Approximate values from a learned model for real and hypothetical materials

Q: What does ML-r2SCAN with HSE06 band edges give for PdSn on ZnO(0001) (remark: this method failed a lab check)?
A: The n-SBH is -0.10 eV.

Q: What does ML-r2SCAN with HSE06 band edges give for Au deposited on AlN(0001) (remark: this method failed a lab check)?
A: The n-SBH is 2.50 eV.

Q: What does ML-r2SCAN with HSE06 band edges give for LaZn4 deposited on AlN(000-1) (remark: this method failed a lab check)?
A: The n-SBH is 2.97 eV.

Task: estimate the ML-r2SCAN with HSE06 band edges result for Zr2Ga deposited on ZnO(000-1) (remark: this method failed a lab check).
Answer: n-SBH -0.01 eV

Q: What does ML-r2SCAN with HSE06 band edges give for PdSb2 deposited on diamond(100) (remark: this method failed a lab check)?
A: The n-SBH is 4.39 eV.

Q: What does ML-r2SCAN with HSE06 band edges give for PtGe deposited on InAlAs2(001) (remark: this method failed a lab check)?
A: The n-SBH is 0.64 eV.

Q: What does ML-r2SCAN with HSE06 band edges give for Y3Si5 deposited on β-Ga2O3(-201) (remark: this method failed a lab check)?
A: The n-SBH is -0.30 eV.

Q: What does ML-r2SCAN with HSE06 band edges give for HfMo2 deposited on AlGaN2(10-10) (remark: this method failed a lab check)?
A: The n-SBH is 1.61 eV.

Task: estimate the ML-r2SCAN with HSE06 band edges result for Zr2Rh on ZnO(10-10) (remark: this method failed a lab check).
Answer: n-SBH -0.25 eV

Task: estimate the ML-r2SCAN with HSE06 band edges result for La3In deposited on SiGe(100) (remark: this method failed a lab check).
Answer: n-SBH 0.30 eV

Q: What does ML-r2SCAN with HSE06 band edges give for TaB2 deposited on InGaP2(110) (remark: this method failed a lab check)?
A: The n-SBH is 0.65 eV.

Task: estimate the ML-r2SCAN with HSE06 band edges result for YPt2 on β-Ga2O3(001) (remark: this method failed a lab check).
Answer: n-SBH 0.11 eV

Q: What does ML-r2SCAN with HSE06 band edges give for CoGa3 deposited on diamond(100) (remark: this method failed a lab check)?
A: The n-SBH is 4.56 eV.

Q: What does ML-r2SCAN with HSE06 band edges give for BeAu on GaAs(001) (remark: this method failed a lab check)?
A: The n-SBH is 0.77 eV.

Task: estimate the ML-r2SCAN with HSE06 band edges result for YAs on ZnO(000-1) (remark: this method failed a lab check).
Answer: n-SBH 0.32 eV

Task: estimate the ML-r2SCAN with HSE06 band edges result for NbC deposited on ZnS(110) (remark: this method failed a lab check).
Answer: n-SBH 1.26 eV